Estimates for ideal, clean interfaces

cubic Rb2S(110) with a monoclinic PbTi3O7(100) overlayer by surrogate r2SCAN+rVV10 -> work of separation 1 J/m²
Ni(001)/SrMoO3(110) (cubic perovskite type) interface by surrogate r2SCAN+rVV10 (remark: this method has passed no lab check, and failed one on pairs that react) -> work of separation 2.3 J/m²
fcc Co(100) with a hexagonal Hf(0001) overlayer by surrogate r2SCAN+rVV10 -> work of separation 4.8 J/m²
monoclinic Ga2Se3(010) with a L21 Co2FeAl(110) overlayer by surrogate r2SCAN+rVV10 (remark: this method failed a lab check: work of separation) -> work of separation 1.6 J/m²